Machine-learning estimates, not calculations

Q: What does ML-estimated HSE06 give for Re on Si's site next to interstitial Si in silicon (remark: shallow levels aren't counted)?
A: The thermodynamic +2/+1 level above the valence band is 0 eV.

Task: estimate the ML-HSE06 result for the C_O-Ge_Hf complex in Hf0.5Zr0.5O2 in hafnia's polar orthorhombic form, with Hf and Zr in alternate (001) planes (remark: shallow levels aren't counted).
Answer: (-2/-3) level measured from the valence band maximum 5.41 eV

Task: estimate the ML-estimated HSE06 result for a single Na atom replacing C adjacent to the N interstitial in 4H-SiC [P63mc] (remark: shallow levels aren't counted).
Answer: -1/-2 charge-state transition energy above the VBM 2.75 eV

Q: What does surrogate HSE06 give for a complex of Si in place of one Be atom and a H interstitial in wurtzite BeO (remark: shallow levels aren't counted)?
A: The thermodynamic +1/-1 level above the valence band is 7.22 eV.

Task: estimate the estimated HSE06 result for the Nb_Ga-C_i pair in zinc-blende GaAs [F-43m] (remark: shallow levels aren't counted).
Answer: 0/-1 charge-state transition energy above the VBM 1.12 eV

Q: What does surrogate HSE06 give for a complex of a F_O substitution and a K_i interstitial in m-ZrO2 (remark: shallow levels aren't counted)?
A: The +2/0 thermodynamic level (from VBM) is 4.84 eV.

Q: What does surrogate HSE06 give for the Li_Ga-V_Ga complex in wurtzite GaN (remark: shallow levels aren't counted)?
A: The position of the -2/-3 level above the VBM is 2.37 eV.

Task: estimate the ML-predicted HSE result for Ga on Al's site next to interstitial vanadium (V, which isn't a vacancy) in α-Al2O3 [R-3c] (remark: shallow levels aren't counted).
Answer: transition level above valence band (0/-1) 6.66 eV

Q: What does ML-estimated HSE06 give for Se substituting for N complexed with an interstitial vanadium atom in aluminium nitride (AlN) (remark: shallow levels aren't counted)?
A: The trap level E_t − E_v (+1/0) is 4.61 eV.

Q: What does ML-HSE06 give for the 1NN complex of Nb at a site normally held by Mg with the Sn_Mg substitutional defect in MgO [Fm-3m] (remark: shallow levels aren't counted)?
A: The +3/+1 level, VBM-referenced is 3.99 eV.

Q: What does surrogate HSE06 give for an O_C substitution beside La at a C site in cubic diamond (C) (remark: shallow levels aren't counted)?
A: The transition level above valence band (+1/0) is 1.78 eV.

Task: estimate the ML-HSE06 result for the nearest-neighbour configuration of the Mn interstitial and substitutional Ag on the Hf site in polar orthorhombic HfO2 (remark: shallow levels aren't counted).
Answer: transition level above valence band (-3/-4) 5.16 eV

Task: estimate the ML-predicted HSE06 result for Nb on Y's site next to interstitial Co in cubic Y2O3 (remark: shallow levels aren't counted).
Answer: energy of the +1/0 transition above the valence band top 4.28 eV

Task: estimate the ML-HSE06 result for indium replacing a calcium atom paired with a hydrogen interstitial in CaF2 [Fm-3m] (remark: shallow levels aren't counted).
Answer: energy of the 0/-2 transition above the valence band top 8.58 eV

Task: estimate the ML-estimated HSE06 result for the Mg_Si-Cu_i complex in α-quartz SiO2 (remark: shallow levels aren't counted).
Answer: ε(-1/-3) above the valence band maximum 7.49 eV

Task: estimate the ML-HSE06 result for the 1NN complex of substitutional Te on the S site with the H_i defect in 2H-MoS2 [P63/mmc] (remark: shallow levels aren't counted).
Answer: transition level above valence band (0/-1) 1.1 eV

Q: What does surrogate HSE06 give for Si on the Ge sublattice and the In_Ge substitutional defect side by side in rutile GeO2 (remark: shallow levels aren't counted)?
A: The E(+1/0) − E_VBM is 0.04 eV.

Q: What does ML-predicted HSE06 give for the nearest-neighbour configuration of Sn at a site normally held by Sc and substitutional O on the Sc site in bixbyite Sc2O3 (remark: shallow levels aren't counted)?
A: The +2/+1 ionization level above the VBM is 2.48 eV.

Task: estimate the estimated HSE06 result for a single Mg atom replacing Si and a single B atom replacing Si side by side in zinc-blende SiGe [F-43m] (an ordered alloy) (remark: shallow levels aren't counted).
Answer: transition level above valence band (0/-1) 0.12 eV

Task: estimate the ML-estimated HSE06 result for a nearest-neighbor pair of substitutional C on the O sublattice and Al substituting for Zn in B4 ZnO (remark: shallow levels aren't counted).
Answer: +5/+3 thermodynamic level (from VBM) 0.1 eV

Task: estimate the ML-HSE06 result for a single C atom replacing N with a single Ti atom replacing B as its nearest neighbour in h-BN [P63/mmc] (remark: shallow levels aren't counted).
Answer: thermodynamic charge transition level (0/-1) from the valence band 4.53 eV

Task: estimate the estimated HSE06 result for Ba on W's site next to Hf on W's site in 2H-WS2 [P63/mmc] (remark: shallow levels aren't counted).
Answer: -1/-2 level relative to the VBM 0.8 eV

Task: estimate the ML-predicted HSE06 result for a complex of arsenic replacing a nitrogen atom and substitutional phosphorus on the silicon sublattice in beta-Si3N4 (remark: shallow levels aren't counted).
Answer: transition level for +2/+1 relative to the VBM 0.2 eV

Q: What does ML-HSE06 give for the nearest-neighbour pair of the Ba-on-Ge substitution and B substituting for Ge in diamond-cubic Ge [Fd-3m] (remark: shallow levels aren't counted)?
A: The transition level for 0/-1 relative to the VBM is 0.32 eV.

Q: What does ML-predicted HSE06 give for La on Ga's site next to interstitial Na in crystalline InGaZnO4, with Ga and Zn ordered in rows (remark: shallow levels aren't counted)?
A: The E(+2/+1) − E_VBM is 0.07 eV.

Task: estimate the surrogate HSE06 result for Mg substituting for Al next to Ti substituting for La in rhombohedral LaAlO3 [R-3c] (remark: shallow levels aren't counted).
Answer: E(-1/-2) − E_VBM 4.75 eV

Task: estimate the surrogate HSE06 result for the first-neighbour pair formed by Sr substituting for Ga and a single In atom replacing Ga in β-Ga2O3 [C2/m] (remark: shallow levels aren't counted).
Answer: (0/-1) level measured from the valence band maximum 0.92 eV